Na2MnCrCu2P2S12 (P-1, #2)
functional: ML-r²SCAN+rVV10
mean lattice thermal conductivity with one isotope of each element at 300 K by the Boltzmann equation in r2SCAN: 0.92 W/(m K)

amorphous Ta90Zr10 oxynitride with 50% N
functional: ML-r²SCAN+rVV10
remark: a learned potential made the glass
Young's modulus: 145 GPa

CaAl4Zn3Cu (R-3m), (01-18) surface
functional: ML-r²SCAN
adsorption energy of H by r2SCAN: -0.32 eV

ZnSe2O5(112) (Pbcn, #60), from the bulk band edges
functional: ML-r²SCAN
ionization potential: 6.86 eV

MnCoAl2 (Pnma)
functional: ML-r²SCAN
estimated band gap: 0.00 eV

Ba4GaON3 (Pbca, #61)
functional: ML-r²SCAN
mean electron mass: 0.74 electron masses

K2Gd2Si3O9 (Pnma, #62)
functional: ML-r²SCAN
remark: without LO-TO splitting
top optical phonon: 1083 cm⁻¹

In16Ge15As8Se8 (P3m1, #156)
functional: ML-r²SCAN
estimated band gap: 0.10 eV

TaRu on a H-terminated diamond(111) substrate
functional: ML-r²SCAN
interface energy: 1.02 J/m²

HfSi2 on an AlGaN2(10-10) substrate
functional: ML-r²SCAN
interface energy: 0.70 J/m²

SrV2O6(010) (Pmc21, #26)
functional: ML-r²SCAN
ionization potential: 7.41 eV

junction between In0.6875Al0.0625Ga0.25As and In0.9375Al0.0625As0.5P0.5 on a (001) InP substrate
functional: ML-HSE06 + SOC
remark: this method failed a lab check
electron barrier from the first layer into the second: 0.18 eV